Formula, Space group, System, Method, Result
Mn1 Na2 O6 Te1, P-31c, -, ML-r2SCAN+rVV10, largest site-resolved magnetic moment 2.52 Bohr magnetons
In1 K1 Na2 Sb2, Ibam, -, ML-r2SCAN+SOC, r²SCAN energy gap with spin-orbit interaction 0.59 eV
Al1 Ga1 Ir1 Ru1, P-3m1, -, ML-r2SCAN, reflectivity at the dip wavelength 34.5 %
Ti4InSiN2, P-6m2, -, ML-PBEsol, E-modulus 262 GPa
Ba1 La1 Li1 S3, C2/m, -, ML-r2SCAN+rVV10 shifted to the HSE06 gap, direct-transition absorption onset at α = 10 × 10⁴ cm⁻¹ 3.76 eV
Ag9 Pt6 Sc2 Y4 Zr3, P-3m1, -, ML-r2SCAN, stiffness matrix element C12 98 GPa
K1 La1 O4 Th1, P4/nmm, -, ML-r2SCAN, mean polar LO phonon energy 54.7 meV
NaCaRhH6, F-43m, -, ML-r2SCAN, vibrational contribution to the free energy at 200 K 141.3 meV per atom
B4 Ga3 Nd1 O12, Cc, temperature: 300 K, ML-r2SCAN, median group speed of heat-conducting phonon modes 2.97 km/s
RbIn4As3Se2, P-4m2, -, ML-r2SCAN+rVV10, predicted lowest direct bandgap 0.49 eV
C7H10O6, P21, -, ML-r2SCAN+rVV10, electron effective mass along [001] 7.6 m_e
Ag16 Cd1 I1 In15 S15 Se16, P1, -, ML-HSEsol, ρ_calc 5.46 g cm⁻³